Predictions of a model fitted to DFT for known or invented materials (not calculations):

[ML-r2SCAN with hybrid band edges] GaN/Si0.7Mg0.3O1.7 interface (remark: a learned potential made the glass; this method failed a lab check): conduction-band offset ΔEc (Si0.7Mg0.3O1.7 relative to GaN) = 3.55 eV
[ML-r2SCAN with hybrid band edges] amorphous Ge0.8B0.2O1.9 on SiGe (remark: a learned potential made the glass; this method failed a lab check): conduction-band offset ΔEc (Ge0.8B0.2O1.9 relative to SiGe) = 1.34 eV
[ML-r2SCAN with hybrid band edges] SiGe/Al0.8P0.2O1.7 interface (remark: a learned potential made the glass; this method failed a lab check): conduction-band offset ΔEc (Al0.8P0.2O1.7 relative to SiGe) = 2.68 eV
[ML-r2SCAN with hybrid band edges] 4H-SiC/Si0.8Ga0.2O1.38N0.35 interface (remark: a learned potential made the glass; this method failed a lab check): conduction-band offset ΔEc (Si0.8Ga0.2O1.38N0.35 relative to 4H-SiC) = 1.74 eV
[ML-r2SCAN with hybrid band edges] GaN/Y0.5Ho0.5O0.91N0.39 interface (remark: a learned potential made the glass; this method failed a lab check; 4f levels left out): conduction-band offset ΔEc (Y0.5Ho0.5O0.91N0.39 relative to GaN) = 0.83 eV
[ML-r2SCAN with hybrid band edges] amorphous Pr0.7Hf0.3O1N0.43 on GaN (remark: a learned potential made the glass; this method failed a lab check; 4f levels left out): conduction-band offset ΔEc (Pr0.7Hf0.3O1N0.43 relative to GaN) = 1.01 eV
[ML-r2SCAN with hybrid band edges] amorphous Y0.8Mg0.2O1.4 on AlGaAs2 (remark: a learned potential made the glass; this method failed a lab check): conduction-band offset ΔEc (Y0.8Mg0.2O1.4 relative to AlGaAs2) = 1.12 eV
[ML-r2SCAN with hybrid band edges] GaN/Mg0.9P0.1O2.45 interface (remark: a learned potential made the glass; this method failed a lab check): conduction-band offset ΔEc (Mg0.9P0.1O2.45 relative to GaN) = 2.63 eV